{"formula": "orthorhombic RaPd₂Al intermetallic", "sg": "Pmmn", "xc": "ML-DFT-r2SCAN", "V/N [Å^3/atom]": 24.9}